Rough figures, taken from calculations and perturbed at random.

If approximate r²SCAN is used for a boron–arsenic defect pair (B(Ga)–As(N)) in wurtzite GaN (No. 186), the resulting transition level above valence band (+2/+1) is -0.3 eV.
In approximate r²SCAN, the binding energy (positive if they attract) (Al_La(0) + H_i(-1) → Al_La–H_i(-1)) associated with a hydrogen–aluminum defect pair (H(i)–Al(La)) in hexagonal La2O3 is 0.9 eV.
Here the binding energy (positive if they attract) (between neutral defects) for a hydrogen–silicon defect pair (H(i)–Si(N)) in β-Si3N4 is given by approximate HSE06 as about 3.39 eV.
Method: approximate r2SCAN with HSE06 band edges; property: electron barrier; structure: ZrVSi on CdTe(110) (remark: this method failed its lab check); value: about -0.59 eV.
The entry for the In0.25Ga0.75N/GaN(0001) heterostructure with an interfacial N atom replaced by Sb (2.85 x 10^14 cm^-2) records the approximate r²SCAN partition energy (inside In0.25Ga0.75N less inside GaN) as -0.4 eV.
With the approximate r²SCAN functional, the shift of the band offsets (InAs less GaSb) for the chlorine interstitial at the interface between InAs and the GaSb(001) substrate (1.33 x 10^14 cm^-2) works out to 0.16 eV.
